Task: estimate the ML-r²SCAN+rVV10 result for CuInSe2(110) grown on Si(100), coincidence cell 2.
Answer: interface dipole -0.13 eV

Task: estimate the ML-r²SCAN+rVV10 result for Pnma TaVO5(100) on Pmc21 ScAlN2(100) [wurtzite (11-20)].
Answer: interface dipole 1.60 eV

Q: What does ML-r²SCAN+rVV10 give for Cs2S(100) grown on PtF4(110)?
A: The interface dipole is -4.54 eV.

Task: estimate the ML-r²SCAN+rVV10 result for SrCaGe(100) grown on PbCl2(001).
Answer: interface dipole -1.41 eV

Q: What does ML-r²SCAN+rVV10 give for Pnma CaZrO3(010) on Pmc21 AlInN2(010) [wurtzite (10-10)]?
A: The interface dipole is -0.59 eV.

Q: What does ML-r²SCAN+rVV10 give for monoclinic BiVO4(110) grown on V2O5(001)?
A: The interface dipole is -1.14 eV.

Q: What does ML-r²SCAN+rVV10 give for AlInN2(100) [wurtzite (11-20)] grown on tetragonal BaTiO3(110)?
A: The interface dipole is 1.24 eV.

Task: estimate the ML-r²SCAN+rVV10 result for Ba2CaWO6(101) grown on K2PtCl6(110).
Answer: interface dipole -2.03 eV